Estimates, from a fitted model

OK so V0.12Nb0.88 has an ML-estimated Debye temperature of 250 K.
In K0.47Sr0.53Al3 the ML-estimated Debye temperature Θ_D is 439 K at room temperature.
By comparison, the ML-estimated Debye temperature Θ_D of Fe2Sb2Sr is 214 kelvin.
Table 1. Selected properties of Co3K2S4. ML-estimated characteristic Debye temperature: 190 K
Quick answer: NdGa4Co has a room-temperature ML-estimated θ_D of 390 K.
Inset: V0.89W0.11Se2; ML-estimated Debye temperature θ_D = 230 K.
The ML-estimated θ_D of Ta0.6Zr0.4Co2 is generally given as 350 kelvin.
We note that InNbNi2 has an ML-estimated Debye temperature Θ_D of 234 K.